Values estimated by a neural network for real and hypothetical materials:

Nb on Ti's site in Ba2HfMg2ZrTi2S12 in Pmmn (in the growth that favours it most) was studied in ML-r2SCAN with HSE06 band edges (remark: further charges may be stable), where its defect formation energy at mid-gap equals 0.20 eV.
F on O's site in Al3O3N in R-3m (in the growth that favours it most) was studied in ML-r2SCAN with HSE06 band edges (remark: further charges may be stable), where its defect formation energy at mid-gap equals 0.27 eV.
Within an ML model of the study of a defect (r2SCAN, against HSE06's band edges), interstitial H in CuZn2GaTe4 in I-4 (remark: further charges may be stable) is found to have a defect formation enthalpy at mid-gap E$_F$ under the growth conditions most favourable to the defect of 2.03 eV.
Within ML-r2SCAN with HSE06 band edges, a Pt dopant on an O site (PtO) in ordered Mg$_{0.125}$Zn$_{0.875}$O in No. 8 (in the growth environment that most promotes this defect) (remark: further charges may be stable) is found to have a defect formation energy at mid-gap of 3.03 eV.
A Ge dopant on a P site (GeP) in MgAl$_2$SiP$_4$ in No. 82 (in the growth environment that most promotes this defect) was studied in ML-r2SCAN+rVV10 with HSE06 band edges (remark: further charges may be stable), where its defect formation energy at mid-gap equals 1.50 eV.
A Zn dopant on an In site (ZnIn) in indium antimonide (InSb) in No. 186 was studied in an ML model of the study of a defect (r2SCAN+rVV10, against HSE06's band edges) (remark: further charges may be stable), where its defect formation enthalpy at mid-gap E$_F$ under the growth conditions most favourable to the defect equals 0.09 eV.
An Al dopant on a Ga site (AlGa) in Ga$_3$AsP$_2$ in No. 186 (in the growth environment that most promotes this defect) was studied in ML-r2SCAN with HSE06 band edges (remark: further charges may be stable), where its defect formation energy at mid-gap equals -0.01 eV.
Within an ML model of the study of a defect (r2SCAN, against HSE06's band edges), a H interstitial defect (H$_{\mathrm{i}}$) in niobium oxide (Nb$_2$O$_5$) in No. 15 (remark: further charges may be stable) is found to have a defect formation enthalpy at mid-gap E$_F$ under the growth conditions most favourable to the defect of -0.61 eV.
A Eu dopant on a Zn site (EuZn) in ordered Mg$_{0.75}$Zn$_{0.25}$O in No. 221 (in the growth environment that most promotes this defect) was studied in ML-r2SCAN with HSE06 band edges (remark: further charges may be stable), where its defect formation energy at mid-gap equals 1.82 eV.
Within an ML model of the study of a defect (r2SCAN+rVV10, against HSE06's band edges), a H interstitial defect (H$_{\mathrm{i}}$) in cesium lead selenide (Cs$_2$PbSe$_2$) in No. 14 (remark: further charges may be stable) is found to have a defect formation enthalpy at mid-gap E$_F$ under the growth conditions most favourable to the defect of 1.31 eV.
Within ML-r2SCAN with HSE06 band edges, Ni on Hf's site in BaHf2O5 in C2/m (in the growth that favours it most) (remark: further charges may be stable) is found to have a defect formation energy at mid-gap of 0.36 eV.
Within ML-r2SCAN with HSE06 band edges, a F self-interstitial (F$_{\mathrm{i}}$) in gallium palladium fluoride (GaPd$_3$F$_{15}$) in No. 63 (in the growth environment that most promotes this defect) (remark: further charges may be stable) is found to have a defect formation energy at mid-gap of 1.92 eV.